Machine-learning estimates, not calculations

Pnma Ni2Si(001) on Fd-3m Ca2Ta2O7(100) | estimated r²SCAN+rVV10 (remark: this method failed a lab check: work of separation) | work of separation per unit area: 1 J/m²
Fe$_2$B(001)/TiB$_2$(0001) interface | estimated r²SCAN+rVV10 | work of separation per unit area: 5.7 J/m²
Ni(100)/TiTc(100) interface | estimated r²SCAN+rVV10 | work of separation per unit area: 4.6 J/m²
Ta$_4$AlC$_3$(0001)/Pd$_3$Te$_2$(010) interface | estimated r²SCAN+rVV10 | work of separation per unit area: 3.3 J/m²